Estimated by a model fitted to DFT

CuAu-type InGaAs2, F on As's site next to a vacancy of As, an ordered alloy by estimated HSE06 (remark: shallow levels aren't counted) => distance of the +3/+2 level below the conduction band 0.46 eV
cubic CaF2, nitrogen interstitial beside a hydrogen atom at an interstitial site by ML-HSE06 (remark: shallow levels aren't counted) => energy of the 0/-2 transition below the conduction band bottom 2.2 eV
rutile TiO2, nearest-neighbor pair of a hydrogen interstitial and tellurium in place of one oxygen atom by ML-predicted HSE06 (remark: shallow levels aren't counted) => transition level below conduction band (+5/+3) 2.39 eV
quartz-type GeO2, P on O's site next to Zn on Ge's site by ML-estimated HSE06 (remark: shallow levels aren't counted) => ε(+2/+1) measured down from the conduction band edge 3.14 eV